# Output of a DFT surrogate for possibly hypothetical materials (not calculations)

Mg$_6$ErS$_8$ in Fm-3m, No. 225 by ML-r2SCAN -> intrinsic resistivity at 300 K 71 μΩ·cm